# Values estimated by a neural network for real and hypothetical materials (not calculations)

formula; symmetry; system; theory; ionization energy [eV]
RbH2PO3(011) slab; #14; from the bulk band edges; ML-r²SCAN; 6.74
CaBa5S6(010) slab; #12; from the bulk band edges; ML-HSE06; 4.74
Ti2SiGeO8(0001) slab; #164; from the bulk band edges; ML-r²SCAN; 8.81
Mn6Fe2W3O18; C2/m; (311) surface, from the bulk band edges; ML-HSE06; 6.32